Estimated by a model fitted to DFT

{"compound": "zinc-blende SZn", "space_group": "#216", "system": "complex of substitutional Si on the Zn site and substitutional Mo on the Zn site (Si_Zn–Mo_Zn)", "method": "ML-estimated HSE06 hybrid DFT", "remark": "shallow levels aren't counted", "transition level above valence band (+3/+2) [eV]": 0.96}
{"compound": "2H-AlN", "system": "complex of substitutional Sn on the Al site and substitutional B on the Al site (Sn_Al–B_Al)", "method": "ML-estimated HSE06 hybrid DFT", "remark": "shallow levels aren't counted", "transition level above valence band (+1/-1) [eV]": 4.27}
{"compound": "diamond cubic Si", "space_group": "Fd-3m", "system": "B on Si's site next to S on Si's site", "method": "ML-HSE06 hybrid DFT", "remark": "shallow levels aren't counted", "transition level above valence band (+1/0) [eV]": 0.84}
{"compound": "rutile O2Sn", "space_group": "#136", "system": "complex of substitutional Li on the Sn site and substitutional Ge on the Sn site (Li_Sn–Ge_Sn)", "method": "surrogate HSE06 hybrid DFT", "binding energy (positive if they attract) (Ge_Sn(0) + Li_Sn(-3) → Ge_Sn–Li_Sn(-3)) [eV]": 0.15}
{"compound": "4H-SiC", "space_group": "P63mc", "system": "Au on C's site next to S on C's site", "method": "ML-predicted HSE06 hybrid DFT", "remark": "shallow levels aren't counted", "transition level above valence band (+1/0) [eV]": 1.78}
{"compound": "β-Ga2O3", "space_group": "C2/m", "system": "B on Ga's site next to interstitial Cu", "method": "surrogate HSE06 hybrid DFT", "binding energy (positive if they attract) (B_Ga(0) + Cu_i(-1) → B_Ga–Cu_i(-1)) [eV]": 0.88}
{"compound": "2H-WS2", "space_group": "P63/mmc", "system": "Be on W's site next to interstitial Be", "method": "ML-HSE06 hybrid DFT", "binding energy (positive if they attract) (Fermi level at the conduction band's bottom) [eV]": 2.13}
{"compound": "monoclinic HfO2", "space_group": "P21/c", "system": "La on Hf's site next to interstitial N", "method": "ML-HSE06 hybrid DFT", "remark": "shallow levels aren't counted", "transition level above valence band (+3/+2) [eV]": 0.31}
{"compound": "2H-MoS2", "system": "complex of substitutional La on the Mo site and substitutional C on the S site (La_Mo–C_S)", "method": "estimated HSE06 hybrid DFT", "remark": "shallow levels aren't counted", "transition level above valence band (-1/-2) [eV]": 1.29}
{"compound": "zinc-blende GeSi", "system": "complex of a Li interstitial defect and substitutional Pt on the Ge site (Li_i–Pt_Ge), ordered alloy", "method": "surrogate HSE06 hybrid DFT", "binding energy (positive if they attract) (Fermi level at the valence band's top) [eV]": 0.19}
{"compound": "HfO4Zr", "space_group": "#7", "system": "complex of substitutional P on the Hf site and substitutional Lu on the Zr site (P_Hf–Lu_Zr), ordered alloy", "method": "ML-HSE06 hybrid DFT", "remark": "shallow levels aren't counted", "transition level below conduction band (-2/-4) [eV]": 0.48}
{"compound": "rhombohedral LaAlO3", "space_group": "R-3c", "system": "Ca on La's site next to Cl on O's site", "method": "estimated HSE06 hybrid DFT", "binding energy (positive if they attract) (between neutral defects) [eV]": 5.57}
{"compound": "alpha-Al2O3", "space_group": "#167", "system": "complex of a F interstitial defect and substitutional Cd on the Al site (F_i–Cd_Al)", "method": "ML-HSE06 hybrid DFT", "remark": "shallow levels aren't counted", "transition level above valence band (+1/0) [eV]": 0.47}
{"compound": "GaInO4Zn", "space_group": "#10", "system": "complex of interstitial In and substitutional P on the Ga site (In_i–P_Ga), ordered alloy", "method": "surrogate HSE06 hybrid DFT", "binding energy (positive if they attract) (P_Ga(+2) + In_i(+1) → P_Ga–In_i(+3)) [eV]": 0.52}
{"compound": "bixbyite O3Sc2", "system": "complex of the Sc vacancy and substitutional Sb on the Sc site (V_Sc–Sb_Sc)", "method": "ML-estimated HSE06 hybrid DFT", "binding energy (positive if they attract) (Sb_Sc(+2) + v_Sc(0) → Sb_Sc–v_Sc(+2)) [eV]": 0.65}
{"compound": "bixbyite In2O3", "space_group": "#206", "system": "complex of substitutional Nb on the In site and substitutional Ag on the In site (Nb_In–Ag_In)", "method": "surrogate HSE06 hybrid DFT", "remark": "shallow levels aren't counted", "transition level below conduction band (+1/0) [eV]": 1.81}
{"compound": "GaP", "space_group": "F-43m", "system": "O migration by the vacancy mechanism, zinc-blende, on P's site, paired with a vacancy of P, charge 0", "method": "ML-estimated r2SCAN meta-GGA", "migration barrier [eV]": 2.71}
{"compound": "alpha-quartz O2Si", "space_group": "#154", "system": "complex of substitutional F on the O site and substitutional Br on the O site (F_O–Br_O)", "method": "estimated HSE06 hybrid DFT", "remark": "shallow levels aren't counted", "transition level below conduction band (0/-2) [eV]": 0.92}
{"compound": "rutile TiO2", "space_group": "P42/mnm", "system": "Ge on Ti's site next to Y on Ti's site", "method": "ML-HSE06 hybrid DFT", "binding energy (positive if they attract) (Ge_Ti(0) + Y_Ti(-1) → Ge_Ti–Y_Ti(-1)) [eV]": -0.02}
{"compound": "monoclinic O2Zr", "space_group": "#14", "system": "complex of substitutional S on the O site and substitutional Cl on the O site (S_O–Cl_O)", "method": "ML-HSE06 hybrid DFT", "binding energy (positive if they attract) (Cl_O(+1) + S_O(0) → Cl_O–S_O(+1)) [eV]": 0.35}
{"compound": "diamond-cubic Ge", "space_group": "#227", "system": "complex of a K interstitial defect and a substitutional Ga dopant (K_i–Ga_Ge)", "method": "ML-HSE06 hybrid DFT", "binding energy (positive if they attract) (Fermi level at the valence band's top) [eV]": 0.42}
{"compound": "zinc-blende InP", "space_group": "F-43m", "system": "F on P's site next to S on P's site", "method": "surrogate HSE06 hybrid DFT", "binding energy (positive if they attract) (F_P(+2) + S_P(+1) → F_P–S_P(+3)) [eV]": -0.4}
{"compound": "wurtzite GaN", "space_group": "P63mc", "system": "Br on N's site next to interstitial Ni", "method": "ML-estimated HSE06 hybrid DFT", "binding energy (positive if they attract) (Br_N(+2) + Ni_i(+2) → Br_N–Ni_i(+4)) [eV]": -1.75}
{"compound": "CuAu-type As2GaIn", "system": "complex of substitutional Ca on the Ga site and substitutional C on the As site (Ca_Ga–C_As), ordered alloy", "method": "ML-predicted HSE06 hybrid DFT", "remark": "shallow levels aren't counted", "transition level above valence band (-1/-2) [eV]": 0.25}